Estimates for ideal, clean interfaces

ML-predicted r2SCAN+rVV10 run on Cmcm TiSi2(001) on P4/nmm InBi(001) finished: work of interfacial separation = 0.78 J/m²
ML-predicted r2SCAN+rVV10 run on Fm-3m Th(110) on P3221 SiO2(10-10) (remark: this method failed a lab check: work of separation) finished: work of interfacial separation = 2.88 J/m²
ML-predicted r2SCAN+rVV10 run on Fm-3m Co2FeAl(100) on Pnma Sb2S3(101) (remark: this method failed a lab check: work of separation) finished: work of interfacial separation = 2.72 J/m²
ML-predicted r2SCAN+rVV10 run on P63/mmc PtSb(10-10) on P63/m Nb3Se4(10-10) finished: work of interfacial separation = 1.12 J/m²
ML-predicted r2SCAN+rVV10 run on R-3m Bi3Se4(0001) on P63/mcm Ti5Si3(0001) finished: work of interfacial separation = 3.01 J/m²
ML-predicted r2SCAN+rVV10 run on rhombohedral RbTmO2(10-14)/cubic CsBr(110) interface finished: work of interfacial separation = 0.36 J/m²
ML-predicted r2SCAN+rVV10 run on cubic Fe(100)/hexagonal WSe2(0001) interface (remark: this method failed a lab check: work of separation) finished: work of interfacial separation = 1.18 J/m²
ML-predicted r2SCAN+rVV10 run on Hf(0001) on KBr(001) (rock salt structure) (remark: this method failed a lab check: a work of adhesion's change between two substrates) finished: work of separation (WoS) = 0.51 J/m²